Calculated results with some random noise added

With approximate HSE06, we obtain for the 1NN complex of As occupying one N site with the As-on-N substitution in wurtzite GaN a binding energy (positive if they attract) (Fermi level at mid-gap) of 0.17 eV.
With approximate HSE06, we obtain for a vacant C site paired with an empty C lattice site at nearest-neighbour distance in 3C-SiC a binding energy associated with v_C(+1) + v_C(+1) → v_C–v_C(+2) of 0.65 eV.
With approximate HSE06, we obtain for interstitial Ru carrying total charge +2 in polar orthorhombic HfO2 a migration barrier (along [0 0 1]) of 3.76 eV.
Calculations on interstitially diffusing Ni carrying total charge +2 in HfSiO4 (I41/amd) (zircon-type, unpaired electrons: 2) with approximate r2SCAN yield a migration barrier (along [0 0 1]) of 0.6 eV.
With approximate r2SCAN, we obtain for Mo migration by the interstitial mechanism in BAs (F-43m) (zinc-blende, charge +1, unpaired electrons: 1) (remark: If the spin changes on the way, to 3 unpaired electrons, the barrier in r2SCAN could be as low as 3.10 eV; If the spin changes on the way, to 3 unpaired electrons, the barrier in HSE06 could be as low as 3.05 eV) an energy barrier for diffusion (excluding formation) (in all three dimensions) of 3.18 eV.
With approximate HSE06, we obtain for C on Al's site next to interstitial O in alpha-Al2O3 (R-3c) a binding energy of the pair in charge state +1 of 1.23 eV.
With approximate HSE06, we obtain for the B_Mg substitutional defect and a vacancy on the Mg sublattice side by side in rock-salt MgO a transition level above valence band (0/-1) of 0.44 eV.
Calculations on Mn_Ti + V_Ti complex in Ti (P63/mmc) (hcp) with approximate r2SCAN yield a diffusion barrier (within the (0 0 1) plane) of 0.72 eV.